Machine-learning estimates, not calculations

{"formula": "cubic GaSb", "case": "one Na atom in an interstitial position in the first coordination shell of one H atom in an interstitial position", "xc": "ML-predicted HSE06", "binding energy (positive if they attract) (H_i(+1) + Na_i(+1) → H_i–Na_i(+2)) [eV]": -0.11}
{"formula": "diamond", "case": "substitutional S on the C site adjacent to the Fe_C substitutional defect", "xc": "ML-estimated HSE06", "reaction energy gain for Fe_C(0) + S_C(+2) → Fe_C–S_C(+2) [eV]": 0.89}
{"formula": "m-HfO2", "case": "Lu substituting for Hf paired with one P atom in place of a host O atom at nearest-neighbour distance", "xc": "ML-estimated HSE06", "remark": "shallow levels aren't counted", "location of ε(+6/+4) above the valence band edge [eV]": 1.36}
{"formula": "diamond cubic Si", "sg": "Fd-3m", "case": "complex formed by sodium at an interstitial site and vanadium at an interstitial site", "xc": "surrogate HSE06", "remark": "shallow levels aren't counted", "donor level (+/0) above Ev [eV]": 0.92}
{"formula": "rhombohedral LaAlO₃", "sg": "R-3c", "case": "complex formed by the vanadium interstitial and the C interstitial", "xc": "ML-predicted HSE06", "association energy (Cᵢ[4+] + vanadiumᵢ[2+] -> (Cᵢ–vanadiumᵢ)[6+], > 0 is attractive) [eV]": -0.88}
{"formula": "4H-SiC", "sg": "P63mc", "case": "substitutional Si on the C site as a nearest neighbour of the Mo-on-Si substitution", "xc": "ML-HSE06", "binding energy for E_F pinned at the valence band's top [eV]": 0.89}
{"formula": "rutile GeO2", "case": "complex of I on the O site and Zn substituting for Ge", "xc": "estimated HSE06", "remark": "shallow levels aren't counted", "energy of the +3/+2 transition above the valence band top [eV]": 0.4}
{"formula": "CuAu-I ordered InGaAs2", "case": "carbon atom occupying an arsenic site paired with a Ta_In substitution, an ordered alloy", "xc": "ML-HSE06", "energy gain upon C_As(-1) + Ta_In(+2) → C_As–Ta_In(+1) [eV]": 0.6}
{"formula": "Cu2O", "sg": "Pn-3m", "case": "Y-on-Cu substitution paired with the Y-on-Cu substitution at nearest-neighbour distance", "xc": "surrogate HSE06", "remark": "shallow levels aren't counted", "energy of the +2/+1 transition above the valence band top [eV]": 1.28}
{"formula": "zinc-blende ZnSe", "case": "single Ge atom replacing Zn immediately neighbouring Sb occupying one Zn site", "xc": "surrogate HSE06", "binding energy in the neutral charge state [eV]": 0.27}
{"formula": "germanium", "case": "vacancy-assisted Se on Ge sites (with V_Ge) carrying total charge -1", "xc": "ML-predicted r2SCAN", "migration barrier [eV]": 1.31}
{"formula": "β-Ga2O3", "case": "Li on Ga's site next to interstitial Cl", "xc": "ML-estimated HSE06", "binding energy, neutral complex from neutral partners [eV]": 3.25}
{"formula": "rutile SnO2", "case": "Ti interstitial [+2]", "xc": "ML-estimated r2SCAN", "energy barrier for diffusion (excluding formation) [eV]": 1.03}
{"formula": "β-Si3N4", "case": "Sn substituting for Si and C on the Si sublattice side by side", "xc": "ML-predicted HSE06", "neutral-state association energy [eV]": 0.45}
{"formula": "Hf0.5Zr0.5O2 in hafnia's polar orthorhombic form, with Hf and Zr in alternate (001) planes", "case": "Ti_Hf substitutional defect as a nearest neighbour of the Be-on-Hf substitution", "xc": "surrogate HSE06", "binding energy (positive if they attract) (between neutral defects) [eV]": 0.47}
{"formula": "zinc-blende CdTe", "sg": "F-43m", "case": "substitutional Cu on the Cd sublattice next to interstitial Li", "xc": "ML-estimated HSE06", "binding energy (positive if they attract) (Cu_Cd(-1) + Li_i(+1) → Cu_Cd–Li_i(0)) [eV]": 0.46}
{"formula": "crystalline InGaZnO4, with Ga and Zn ordered in rows", "case": "Ge-on-Zn substitution in the first coordination shell of an empty O lattice site", "xc": "ML-estimated HSE06", "charge-neutral pair binding energy [eV]": 0.29}
{"formula": "zircon-type ZrSiO4", "case": "As on Si's site next to Se on O's site", "xc": "surrogate HSE06", "remark": "shallow levels aren't counted", "transition level above valence band (+2/+1) [eV]": 0.81}
{"formula": "bulk 2H-WSe2", "case": "W interstitial beside a Be interstitial", "xc": "ML-predicted HSE06", "remark": "shallow levels aren't counted", "ε(+1/0) − E_V [eV]": 1.04}
{"formula": "monoclinic ZrO2", "sg": "P21/c", "case": "Cu on Zr's site next to interstitial H", "xc": "ML-estimated HSE06", "Fermi-level-dependent binding energy at the host's own trapped hole's level [eV]": 0.28}
{"formula": "zinc-blende BN", "case": "Hf occupying one B site immediately neighbouring Ta occupying one B site", "xc": "surrogate HSE06", "binding energy associated with Hf_B(0) + Ta_B(0) → Hf_B–Ta_B(0) [eV]": 1.85}
{"formula": "cubic In2O3", "case": "extra, interstitial Fe atom next to an extra, interstitial O atom", "xc": "estimated HSE06", "remark": "shallow levels aren't counted", "(+3/+2) level measured from the valence band maximum [eV]": 0.58}
{"formula": "Y3Al5O12", "sg": "Ia-3d", "case": "migration of interstitial cobalt, garnet, charge +2", "xc": "estimated r2SCAN", "migration barrier [eV]": 0.73}
{"formula": "Y2O3", "sg": "Ia-3", "case": "mobile interstitial S in the 0 charge state, bixbyite", "xc": "surrogate HSE06", "energy barrier for diffusion (excluding formation) [eV]": 1.4}